formula	space group	case	functional	remark	result
ordered ZnGa1.8In0.2SnN4	C2, #5	-	ML-r2SCAN	-	B_0 169 GPa
Fr2K(CO3)2	C2/m	-	ML-r2SCAN	-	estimated VBM–CBM gap 0.00 eV
Ag2Hg3Ga2S2Cl6	P-1, #2	-	ML-HSEsol	-	high-frequency dielectric constant 4.21
WMn3BN3	Fmmm, #69	-	ML-r2SCAN	-	estimated VBM–CBM gap 0.00 eV
Ti5Ru4Ga	P4/mmm, #123	-	ML-r2SCAN	-	formation energy from the elements -0.74 eV atom⁻¹
LiAl2VN4	P2/m	(21-1) surface	ML-r2SCAN	-	vacuum work function 4.40 eV
Al0.5Ga0.5Sb/In0.6875Ga0.3125As0.625Sb0.375 (substrate: GaSb(001))	-	-	ML-HSE06+SOC	this method failed a lab check	valence band offset of Al0.5Ga0.5Sb with respect to In0.6875Ga0.3125As0.625Sb0.375 0.06 eV
Be8Al7VW2(110) surface	Cmm2, #35	-	ML-r2SCAN	-	vacuum work function 4.44 eV
MgTiPa2O8	Cmm2	(100) surface	ML-r2SCAN	-	IP 7.07 eV
Sr2Ni9Au	Pmmm, #47	-	ML-r2SCAN	-	electron-phonon resistivity at 300 K 15.9 μΩ-cm
V4Ir2CN	Cmc21	-	ML-PBEsol	-	electron-phonon resistivity at 300 K 38.8 μΩ-cm
ScPt2Ga(021) surface	Cmcm, #63	-	ML-r2SCAN	-	surface energy per unit area 1.55 J/m^2